Formula; Theory; Remark; Result
Al0.25Ga0.75As0.5625Sb0.4375/MgTe0.6875Se0.3125 heterojunction (substrate: GaSb(001)); ML-HSE06 + spin-orbit coupling; this method failed a lab check; electron barrier from the first layer into the second 0.84 eV
interface between Ru(0001) and Pt2Si(101); ML-r2SCAN+rVV10; this method failed a lab check; work of separation 3.54 J/m²